Calculated results with some random noise added

{"formula": "Hf0.5Zr0.5O2 in hafnia's polar orthorhombic form, with Hf and Zr in alternate (001) planes", "case": "interstitial H atom paired with W substituting for Hf at nearest-neighbour distance", "xc": "approximate HSE06", "remark": "some electrons of W_Hf–H_i(-3) may be the host's own", "binding energy (positive if they attract) (W_Hf(-2) + H_i(-1) → W_Hf–H_i(-3)) [eV]": 0.77}